compound; theory; remark; valence band lineup (film measured from the substrate) [eV]
Sr₃SiO₅ (100) (P4/ncc)/SrMg₂Bi₂ (0001) (P3̄m1) heterojunction; ML-r²SCAN+rVV10 with HSE06 band edges; -; -3.30
P63/mmc YSF(0001) on P63mc CdS(10-10); ML-r²SCAN+rVV10 with HSE06 band edges; -; -0.39
AlSb (110) (F4̄3m)/NaHoS₂ (0001) (R3̄m) heterojunction; ML-r²SCAN+rVV10 with HSE06 band edges; 4f levels left out; -0.47
InBO₃ (101̄1) (R3̄c)/GaPO₄ (101̄0) (P3₁21) heterojunction; ML-r²SCAN+rVV10 with HSE06 band edges; -; 2.27
Fm-3m KCl(100) on P42/mnm MnF2(100); ML-r²SCAN+rVV10 with HSE06 band edges; -; -0.96
CaCd₂Sb₂ (0001) (P3̄m1)/CdS (110) (F4̄3m) heterojunction; ML-r²SCAN+rVV10 with HSE06 band edges; -; 1.75
InSe (0001) (P6̄m2)/NaF (100) (Fm3̄m) heterojunction; ML-r²SCAN+rVV10 with HSE06 band edges; -; 2.95
NaCl (100) (Fm3̄m)/AgYTe₂ (001) (P4̄2₁m) heterojunction; ML-r²SCAN+rVV10 with HSE06 band edges; -; -3.73
Zn₃P₂ (001) (P4₂/nmc)/Cu₂CdSnS₄ (001) (I4̄2m) heterojunction; ML-r²SCAN+rVV10 with HSE06 band edges; -; 0.89
BaO (100) (Fm3̄m)/Cu₂MgSiSe₄ (010) (Pmn2₁) heterojunction; ML-r²SCAN+rVV10 with HSE06 band edges; -; 0.09
Nd₂O₂S (011̄1) (P3̄m1)/InGaAs₂ (001) (P4̄m2) [zincblende (100)] heterojunction; ML-r²SCAN+rVV10 with HSE06 band edges; 4f levels left out; -2.13
K₂PdCl₆ (111) (Fm3̄m)/CuBS₂ (101) (I4̄2d) heterojunction, lattice match 3; ML-r²SCAN+rVV10 with HSE06 band edges; -; -1.24
OsSi (100) (P2₁3)/Ag₂SiS₃ (001) (P2₁/c) heterojunction; ML-r²SCAN+rVV10 with HSE06 band edges; -; 1.18
I-42d CuAlS2(101) on I-42d ZnSnAs2(100); ML-r²SCAN+rVV10 with HSE06 band edges; -; -0.93
Pmn21 Cu2CdGeS4(110) on P63/mmc Li3P(0001); ML-r²SCAN+rVV10 with HSE06 band edges; -; -0.92
SnSe₂ (0001) (P3̄m1)/BaAgP (0001) (P6₃/mmc) heterojunction; ML-r²SCAN+rVV10 with HSE06 band edges; -; -1.23